A fitted model's guesses (not simulated directly):

[ML-r2SCAN+rVV10] amorphous Te59Ti35Al6 oxide (remark: a learned potential made the glass): bond length (mean) = 1.93 Å
[ML-r2SCAN+rVV10] a-Sn13.8Zn12.7Hf6.5Ga5.4O61.5 (remark: a learned potential made the glass): bond length (mean) = 2.04 Å
[ML-r2SCAN+rVV10] amorphous Si52Ge35Cu13 oxynitride with 33% N (remark: a learned potential made the glass): bond length (mean) = 1.80 Å
[ML-r2SCAN+rVV10] amorphous nickel-boron-nitrogen-hydrogen (20 at.% Ni, 21 at.% B, 40 at.% N and 19 at.% H, ρ = 2.019 g/cm³) (remark: a learned potential made the glass): bond length (mean) = 1.74 Å
[ML-r2SCAN+rVV10] a-Si20.5B15.4O64.1 (remark: a learned potential made the glass): bond length (mean) = 1.53 Å
[ML-r2SCAN+rVV10] amorphous Ge36Sn8Te56 (remark: a learned potential made the glass): bond length (mean) = 2.77 Å
[ML-r2SCAN+rVV10] a-Al24Lu8.1Si6.6O61.3 (remark: a learned potential made the glass): bond length (mean) = 1.90 Å
[ML-r2SCAN+rVV10] amorphous germanium-tellurium-selenium (10 at.% Ge, 69 at.% Te and 21 at.% Se) (remark: a learned potential made the glass): bond length (mean) = 2.68 Å
[ML-r2SCAN+rVV10] amorphous Ge13Ba9Te70S8 (remark: a learned potential made the glass): bond length (mean) = 2.77 Å
[ML-r2SCAN+rVV10] amorphous germanium-antimony-selenium-sulfur (11 at.% Ge, 74 at.% Sb, 10 at.% Se and 5 at.% S) (remark: a learned potential made the glass): bond length (mean) = 2.80 Å
[ML-r2SCAN+rVV10] a-B28Sr15.1O57 (remark: a learned potential made the glass): bond length (mean) = 2.08 Å
[ML-r2SCAN+rVV10] amorphous barium-nitrogen (92 at.% Ba and 8 at.% N, ρ = 2.264 g/cm³) (remark: a learned potential made the glass): bond length (mean) = 3.17 Å